Machine-learning estimates, not calculations

1. zinc-blende GaSb (space group F-43m), first-neighbour pair formed by the N_Sb substitutional defect and a single Sb vacancy: ML-predicted HSE06 (remark: shallow levels aren't counted) transition level for +1/-1 relative to the VBM 0.36 eV
2. zinc-blende GaP, Zn on Ga's site next to interstitial Cr: ML-estimated HSE06 binding energy, neutral complex from neutral partners 2.07 eV
3. wurtzite GaN (space group P63mc), Zr occupying one Ga site in the first coordination shell of N at an interstitial site: ML-predicted HSE06 binding energy (positive if they attract) (Fermi level at the conduction band's bottom) 1.51 eV
4. ceria (CeO2), single O vacancy paired with the Re-on-Ce substitution at nearest-neighbour distance: surrogate HSE06 fixed-charge binding energy for Re_Ce(0) + v_O(0) → Re_Ce–v_O(0) 0.72 eV